A machine-learned model estimated all of the following values to approximate the stated functional; they are not calculations or measurements. Some random noise has been added.

In this work, the complex binding energy (neutral pair from neutral constituents, positive if bound) for interstitial Zr paired with interstitial Fe in silicon at the ML-HSE06 hybrid DFT level is 1.41 eV.
For reference, the ML-HSE06 hybrid DFT incremental interstitial binding energy for a dopant-vacancy complex of composition Mg4V in Si after capturing an interstitial Ni atom (remark: all defects neutral) is 2.18 eV.
The ML-HSE06 hybrid DFT number for the stepwise interstitial binding energy of an extra Ti atom between lattice sites added to a cluster of two Te substituted next to a vacancy in Si (remark: all defects neutral) is 1.9 eV.
ML-HSE06 hybrid DFT puts the attachment energy (one extra neutral interstitial joining a neutral cluster, positive if bound) for the C2V complex in silicon-I with interstitial Zr attached at about 5.1 eV.
What does ML-HSE06 hybrid DFT give for the neutral-interstitial binding energy of the vacancy-dopant cluster SiV in Ge with the Hf interstitial attached? about 3.61 eV.
Within the ML-HSE06 hybrid DFT approximation, the interstitial trapping energy for the Mo_i defect attached to a vacant site bordered by two Ga in substitutional positions in diamond cubic Si (Fd-3m) (remark: all defects neutral) takes the value 2.40 eV.
The ML-HSE06 hybrid DFT prediction for the E_bind (neutral defects, energy released on pairing) of a defect pair of a substitutional Te impurity and a substitutional Ba impurity (TeGe–BaGe) in Ge is 2.1 eV.
The ML-HSE06 hybrid DFT result for the complex binding energy (positive if bound) for neutral pair from neutral constituents of substitutional platinum neighboring substitutional hafnium in diamond cubic elemental silicon (Fd-3m, #227) is 1.3 eV.
For the pairing energy for neutral pair from neutral constituents (positive means attraction) of an O-for-Si substitution paired with a Sc interstitial (O(Si)–Sc(i)) in zinc-blende SiGe (ordered alloy structure), ML-HSE06 hybrid DFT yields 2.99 eV.
Going by ML-HSE06 hybrid DFT, the incremental binding energy (separate cluster and interstitial minus the combined complex, all neutral) for F at an interstitial site attached to a dopant-vacancy complex of composition Sn2V in germanium should be 1.8 eV.
ML-HSE06 hybrid DFT predicts the neutral-interstitial binding energy for a single Zn4V defect in diamond-cubic Ge (Fd-3m, cubic) after capturing Pt at an interstitial site to be 2.4 eV.
ML-HSE06 hybrid DFT puts the binding energy (positive if they attract) (between neutral defects) for the Au–Ag complex (Auᵢ–Agᵢ) in zinc-blende Si₀.₅Ge₀.₅ (ordered alloy phase) at 1.02 eV.
The ML-HSE06 hybrid DFT number for the association energy (> 0 is attractive) for neutral defects of interstitial Ni adjacent to Sc substituting for Ge in zinc-blende Si0.5Ge0.5 (F-43m, an ordered alloy) is 2.9 eV.
